Surrogate-model predictions

tungstenite (tungsten disulfide) (space group P63/mmc), sodium substituting for tungsten next to interstitial copper
functional: ML-HSE
binding energy Eb (Na_W⁻¹ + Cu_i⁺¹ -> (Na_W-Cu_i)⁰, energy released on pairing): 1.13 eV

cubic yttrium oxide, zinc substituting for yttrium next to interstitial potassium
functional: ML-HSE
binding energy Eb (neutral defects, energy released on pairing): 5.35 eV

ordered Hf0.5Zr0.5O2 (space group Pc), aluminum substituting for hafnium next to tungsten substituting for hafnium, chemically ordered alloy
functional: ML-predicted HSE
binding energy Eb (Al_Hf⁻¹ + W_Hf⁻³ -> (Al_Hf-W_Hf)⁻⁴, energy released on pairing): -0.17 eV

zinc-blende ZnSe, fluorine substituting for selenium next to interstitial beryllium
functional: surrogate HSE
binding energy Eb (F_Se⁻¹ + Be_i⁰ -> (F_Se-Be_i)⁻¹, energy released on pairing): 1.24 eV

alpha-gallium nitride, boron substituting for gallium next to interstitial manganese
functional: surrogate HSE
binding energy Eb (Fermi energy at the conduction band edge, energy released on pairing): 1.07 eV

bixbyite indium oxide (space group Ia-3), scandium substituting for indium next to zirconium substituting for indium
functional: ML-HSE
binding energy Eb (Sc_In⁺¹ + Zr_In⁺¹ -> (Sc_In-Zr_In)⁺², energy released on pairing): -0.15 eV

monoclinic zirconia, nitrogen substituting for oxygen next to tungsten substituting for zirconium
functional: ML-predicted HSE
binding energy Eb (N_O⁻¹ + W_Zr⁰ -> (N_O-W_Zr)⁻¹, energy released on pairing): 0.2 eV

m-hafnium oxide, copper substituting for hafnium next to lanthanum substituting for hafnium
functional: ML-estimated HSE
binding energy Eb (Fermi energy at the conduction band edge, energy released on pairing): -0.13 eV

3C-silicon carbide (space group F-43m), chlorine substituting for carbon next to palladium substituting for silicon
functional: ML-estimated HSE
binding energy Eb (Cl_C⁺² + Pd_Si⁻¹ -> (Cl_C-Pd_Si)⁺¹, energy released on pairing): 3.2 eV

3C-gallium phosphide, oxygen substituting for phosphorus next to interstitial chromium
functional: ML-predicted HSE
binding energy Eb (O_P⁺¹ + Cr_i⁺¹ -> (O_P-Cr_i)⁺², energy released on pairing): 0.03 eV

ZB gallium arsenide, tin substituting for gallium next to interstitial vanadium
functional: ML-predicted HSE
binding energy Eb (Sn_Ga⁺¹ + vanadium_i⁺² -> (Sn_Ga-vanadium_i)⁺³, energy released on pairing): -0.63 eV

zinc-blende ZnTe, lithium substituting for zinc next to interstitial hydrogen
functional: ML-HSE
binding energy Eb (Fermi energy at the conduction band edge, energy released on pairing): -0.29 eV

diamond cubic silicon (space group Fd-3m), palladium at a substitutional site next to interstitial sodium
functional: ML-predicted HSE
binding energy Eb (Pd_Si⁻¹ + Na_i⁺¹ -> (Pd_Si-Na_i)⁰, energy released on pairing): 0.57 eV

hexagonal lanthanum oxide (space group P-3m1), phosphorus substituting for lanthanum next to zirconium substituting for lanthanum
functional: surrogate HSE
binding energy Eb (P_La⁻² + Zr_La⁺¹ -> (P_La-Zr_La)⁻¹, energy released on pairing): 0.7 eV

carbon (space group Fd-3m), aluminum at a substitutional site next to interstitial chlorine
functional: ML-estimated HSE
binding energy Eb (Fermi energy at the valence band edge, energy released on pairing): 1.82 eV

diamond-cubic germanium (space group Fd-3m), phosphorus at a substitutional site next to interstitial lithium
functional: estimated HSE
binding energy Eb (P_Ge⁺¹ + Li_i⁺¹ -> (P_Ge-Li_i)⁺², energy released on pairing): -0.38 eV

calcium fluoride (space group Fm-3m), oxygen substituting for fluorine next to silicon substituting for fluorine
functional: ML-HSE
binding energy Eb (O_F⁻¹ + Si_F⁰ -> (O_F-Si_F)⁻¹, energy released on pairing): 1.27 eV

β-gallium oxide, manganese substituting for gallium next to interstitial nickel
functional: ML-predicted HSE
binding energy Eb (neutral defects, energy released on pairing): 1.44 eV

α-quartz SiO2 (space group P3221), Ga on Si's site next to interstitial N
functional: ML-estimated HSE
binding energy Eb (Ga_Si⁰ + N_i⁺¹ -> (Ga_Si-N_i)⁺¹, energy released on pairing): 2.29 eV

wurtzite AlN (space group P63mc), K on Al's site next to interstitial H
functional: ML-estimated HSE
binding energy Eb (K_Al⁻² + H_i⁻¹ -> (K_Al-H_i)⁻³, energy released on pairing): -0.67 eV

2H-molybdenum disulfide, silicon substituting for molybdenum next to tantalum substituting for molybdenum
functional: surrogate HSE
binding energy Eb (Si_Mo⁻² + Ta_Mo⁻¹ -> (Si_Mo-Ta_Mo)⁻³, energy released on pairing): -0.85 eV

BN (space group F-43m), Mg on B's site next to interstitial F
functional: ML-HSE
binding energy Eb (Fermi energy at the conduction band edge, energy released on pairing): 0.08 eV

argutite (germanium dioxide), copper substituting for germanium next to silicon substituting for oxygen
functional: ML-HSE
binding energy Eb (neutral defects, energy released on pairing): 5.83 eV

cubic scandium oxide (space group Ia-3), silicon substituting for scandium next to strontium substituting for scandium
functional: estimated HSE
binding energy Eb (neutral defects, energy released on pairing): 5.14 eV

IGZO (space group P2/m), silver substituting for gallium next to calcium substituting for indium, chemically ordered alloy
functional: ML-estimated HSE
binding energy Eb (Ag_Ga⁺¹ + Ca_In⁻¹ -> (Ag_Ga-Ca_In)⁰, energy released on pairing): 0.5 eV

rutile tin dioxide, lanthanum substituting for tin next to titanium substituting for tin
functional: surrogate HSE
binding energy Eb (neutral defects, energy released on pairing): 0.66 eV

MgO (space group Fm-3m), Hf on Mg's site next to Na on Mg's site
functional: surrogate HSE
binding energy Eb (Hf_Mg⁰ + Na_Mg⁻¹ -> (Hf_Mg-Na_Mg)⁻¹, energy released on pairing): 0.18 eV

beta-silicon nitride, aluminum substituting for silicon next to interstitial oxygen
functional: ML-estimated HSE
binding energy Eb (Al_Si⁰ + O_i⁰ -> (Al_Si-O_i)⁰, energy released on pairing): 0.73 eV

cuprous oxide (space group Pn-3m), germanium substituting for copper next to interstitial lithium
functional: ML-predicted HSE
binding energy Eb (Ge_Cu⁺¹ + Li_i⁺¹ -> (Ge_Cu-Li_i)⁺², energy released on pairing): -0.57 eV

theta-alumina (space group C2/m), indium substituting for aluminum next to molybdenum substituting for aluminum
functional: surrogate HSE
binding energy Eb (neutral defects, energy released on pairing): 0.03 eV

rhombohedral perovskite lanthanum aluminate, beryllium substituting for lanthanum next to sodium substituting for aluminum
functional: surrogate HSE
binding energy Eb (Be_La⁻¹ + Na_Al⁰ -> (Be_La-Na_Al)⁻¹, energy released on pairing): 1.5 eV